Estimates, from a fitted model

# ML-estimated shear modulus μ [GPa]; ML-estimated thermal conductivity [W/m·K]; ML-estimated indentation hardness [gigapascals]; ML-estimated ΔH_f [eV/atom]
RbEuW₂O₈ (C2/c, no. 15): 42.4 3.0 5.9 -2.7